ML estimates for known or invented materials (not simulated directly).

Compound	Symmetry	Case	Method	Surface energy [J/m²]
SbNTe₂S	P3m1	(20-21) slab	ML-r²SCAN+rVV10	0.26
GaFe₄B₄	P-4m2	(111) slab	ML-r2SCAN meta-GGA	1.86
MgGaMo₂	P4/mmm	(112) slab	ML-DFT (PBEsol)	1.89
MgLa₂	I4/mmm	(103) slab	ML-r2SCAN meta-GGA	0.78